Surrogate-model predictions

- cubic Mg₂Ge(111) on top of orthorhombic BaSi₂O₅(100): estimated r2SCAN+rVV10 W_sep 0.65 J m-2
- tetragonal TiGa₃(112) on top of tetragonal BaSe₃(001): estimated r2SCAN+rVV10 (remark: this method failed a lab check: work of separation) W_sep 1.66 J m-2
- Na(110)/Sr-ended SrVO₃(001): estimated r2SCAN+rVV10 (remark: this method has passed no lab check, and failed one on pairs that react) W_sep 0.46 J m-2
- cubic MgAu(110) on top of orthorhombic Nb₅B₆(010): estimated r2SCAN+rVV10 W_sep 2.95 J m-2
- hexagonal WC(101̄0) on top of rhombohedral CaSnF₆(112̄0): estimated r2SCAN+rVV10 (remark: this method failed a lab check: work of separation) W_sep 0.62 J m-2
- monoclinic Ni₃Sn₄(001) on top of hexagonal SrP(101̄0): estimated r2SCAN+rVV10 (remark: this method failed a lab check: work of separation) W_sep 1.41 J m-2
- Pnma NiSi(111) on Fm-3m Au(110): estimated r2SCAN+rVV10 W_sep 2.66 J m-2
- cubic Cr(110) on top of hexagonal CrSb(0001): estimated r2SCAN+rVV10 W_sep 3.08 J m-2